Machine-learning estimates, not calculations

bixbyite In2O3, S_O-S_O complex / surrogate HSE06 / neutral binding energy 0.21 eV
zinc-blende InP in F-43m, 1NN complex of Hf on the In sublattice with a vacancy on the P sublattice / estimated HSE06 (remark: shallow levels aren't counted) / E(+2/0) − E_VBM 0.73 eV